nitrate of soda (NaNO3) [P2_1, no. 4] by ML-r²SCAN+rVV10 shifted to the HSE06 gap -> Abbe number 40.4
CaFe2O4-type strontium yttrate by ML-r²SCAN with independent particles and HSE06's gap -> Abbe number 45.0
BeSiAs2 [Pm, no. 6] by ML-r²SCAN shifted to the HSE06 gap -> Abbe number 11.3
Ba2NaIrH6 [Fm-3m, no. 225] by ML-r²SCAN shifted to the HSE06 gap with spin–orbit coupling -> Abbe number 11.4
lanthanum orthoantimonate (LaSbO4) [Cmcm, no. 63] by ML-r²SCAN shifted to the HSE06 gap -> Abbe number 39.3
LiZn2VMoO8 [R3, no. 146] by ML-r²SCAN shifted to the HSE06 gap -> Abbe number 23.5
(B3H5OS2)(SO3) [Cc, no. 9] by ML-r²SCAN+rVV10 shifted to the HSE06 gap -> Abbe number 27.4
Cs5NaBr6 [C2/m, no. 12] by ML-r²SCAN+rVV10 shifted to the HSE06 gap -> Abbe number 37.4
In5Mo2H5S3O20 [P-1, no. 2] by ML-r²SCAN shifted to the HSE06 gap -> Abbe number 29.1
K2Bi(TeO3)(VO4) [P2_1/m, no. 11] by ML-r²SCAN shifted to the HSE06 gap -> Abbe number 23.4
Ca3HgBr8 [Pc, no. 7] by ML-r²SCAN+rVV10 shifted to the HSE06 gap -> Abbe number 19.7
TlPrW2O8 [Pbcn] by ML-r²SCAN shifted to the HSE06 gap -> Abbe number 27.9
Ba3CdO4 [Cmmm, no. 65] by ML-r²SCAN shifted to the HSE06 gap -> Abbe number 20.2
Y5AgSe8 [I-4, no. 82] by ML-r²SCAN shifted to the HSE06 gap -> Abbe number 8.4
MgBi2F8 [P2_1/c, no. 14] by ML-r²SCAN shifted to the HSE06 gap -> Abbe number 43.7
Mg3As2S8 [P2_1/c, no. 14] by ML-r²SCAN+rVV10 shifted to the HSE06 gap -> Abbe number 14.4
Na2TlF3 [C2/m, no. 12] by ML-r²SCAN shifted to the HSE06 gap -> Abbe number 24.5
C8H14N2I7 [P-1, no. 2] by ML-r²SCAN+rVV10 shifted to the HSE06 gap -> Abbe number 6.5
SrVFTeO6 [P21/c] by ML-r²SCAN shifted to the HSE06 gap -> Abbe number 29.9
Ca8SbAsI10 [R3, no. 146] by ML-r²SCAN+rVV10 shifted to the HSE06 gap -> Abbe number 8.1
CoSb3C8N8H20F24 [P1, no. 1] by ML-r²SCAN+rVV10 shifted to the HSE06 gap -> Abbe number 50.0
KBa3Ga5Se10Cl2 [P1, no. 1] by ML-r²SCAN+rVV10 shifted to the HSE06 gap -> Abbe number 14.4
Hg3SnTe2F6 [P21/c] by ML-r²SCAN+rVV10 shifted to the HSE06 gap -> Abbe number 12.4
CsCdLaCl6 [P-31c, no. 163] by ML-r²SCAN+rVV10 shifted to the HSE06 gap -> Abbe number 39.2